A fitted model's guesses for real and hypothetical materials.

P63/mmc Zn(0001) on Pnma Sr3SiO(100) by ML-r2SCAN+rVV10 with HSE06 band edges (remark: this method failed a lab check) => n-type Schottky barrier 0.74 eV
Be2Nb4Cr3Si2Rh (P4mm) by ML-DFT-r2SCAN => plasma frequency ω_p 2.92 eV
Bi2Te3 (I-4) by ML-r2SCAN+rVV10 => incompressibility 25.2 GPa
Hf3Zn (Fm-3m), neutral vacancy on the zinc sublattice (VZn), under zinc-rich conditions by ML-DFT-r2SCAN => defect formation energy 2.11 eV
VSbO5 (C2/c) by ML-r2SCAN+U => incompressibility 62 GPa
monolayer PtSe2/Ru(0001) by ML-r2SCAN+rVV10 with HSE06 band edges (remark: this method failed a lab check) => n-type Schottky barrier 1.13 eV
Fd-3m HfW2(111) on Fm-3m CaO(100) by ML-r2SCAN+rVV10 with HSE06 band edges (remark: this method failed a lab check) => n-type Schottky barrier 1.15 eV
NiSn3Si4 (Pm), neutral Sn vacancy, Sn-rich by ML-DFT-r2SCAN => defect formation energy 1.18 eV
MgHg(SnO3)2 (R-3) by ML-DFT-r2SCAN => effective mass of a hole (m*_h) 2.67 m0
AgSi2O6 (P3_121) by ML-r2SCAN and HSE06 => total (electronic + ionic) dielectric constant 7.3
Ga5Sb5Te3P2 (P2_1/c), (110) facet by ML-r2SCAN+rVV10 => surface energy 0.53 J m-2
Cu(111)/CaTiO3(100) (orthorhombic perovskite type) stack by ML-r2SCAN+rVV10 with HSE06 band edges => n-type Schottky barrier 0.21 eV